Estimates, from a fitted model

Columns: ML-estimated electrical resistivity [μΩ-cm]; ML-estimated atomic volume [Å³]; ML-estimated bulk modulus K [GPa]; ML-estimated heat of formation [eV/atom]; ML-estimated melting point [K]
RbCa$_2$Se$_2$ is 41.5 32.8 30.5 -1.83 1629
Al2Cd5P (I4/mcm) is 33.8 21.0 62 -0.09 738
HoAl3Cu is 18.7 18.01 91 -0.47 1406
ZrErGe is 98 22.3 89 -0.82 2198
TlNi$_2$O$_2$ is 54 14.01 70 -0.86 1297
Li$_{0.4}$Na$_{0.6}$ (No. 229) is 9.8 31.8 8.2 -0.01 385
Rh$_2$Pd$_8$Se is 35.3 14.78 182 -0.05 1424
Y2MgC is 73 22.8 62 -0.41 1597